Estimates for ideal, clean interfaces

ML-estimated r²SCAN+rVV10 run on Pnma YCuS2(100) on P63/mmc WS2(0001) finished: work of interfacial separation = 0.24 J/m²